NaYSiO4 in Pnma, (112) surface, from the bulk band edges by ML-HSE06 => ionization potential (IP) 7.64 eV
(112) NaCaNiO<sub>4</sub> surface in P-4m2, from the bulk band edges by ML-HSE06 => ionization potential (IP) 6.48 eV
(001) Mg<sub>3</sub>Ga<sub>6</sub>Sn<sub>2</sub>GeN<sub>12</sub> surface in I4/mmm, from the bulk band edges by ML-r2SCAN => ionization potential (IP) 4.68 eV
(0001) Rb<sub>2</sub>TiGe<sub>3</sub>O<sub>9</sub> surface in P6<sub>3</sub>/m, from the bulk band edges by ML-r2SCAN => ionization potential (IP) 4.82 eV
(001) Pa<sub>2</sub>Mn<sub>4</sub>Pb<sub>4</sub>O<sub>15</sub> surface in P-1, from the bulk band edges by ML-r2SCAN+U => ionization potential (IP) 4.32 eV
(114) BaTa<sub>2</sub>O<sub>6</sub> surface in P4/mmm, from the bulk band edges by ML-r2SCAN => ionization potential (IP) 6.51 eV
(0001) TlTbSe<sub>2</sub> surface in R-3m, from the bulk band edges by ML-r2SCAN+rVV10 (remark: 4f levels left out) => ionization potential (IP) 3.70 eV
(10-10) SrYZn<sub>3</sub>GaO<sub>7</sub> surface in P6<sub>3</sub>mc, from the bulk band edges by ML-HSE06 => ionization potential (IP) 6.46 eV